SiO2–Al3Sr interface | ML-r2SCAN (remark: a learned potential made the glass; this method failed a lab check) | effective work function 3.04 eV
ZrO2–W3Zr interface | ML-r2SCAN (remark: a learned potential made the glass; this method failed a lab check) | effective work function 3.83 eV
Al2O3–crystalline Al3Mo interface, with 4.5 interfacial O atoms per nm² | ML-r2SCAN (remark: a learned potential made the glass; this method failed a lab check) | effective work function 3.69 eV
Al2O3–crystalline WZrN2 interface, with 4.5 interfacial O atoms per nm² | ML-r2SCAN (remark: a learned potential made the glass; this method failed a lab check) | effective work function 4.70 eV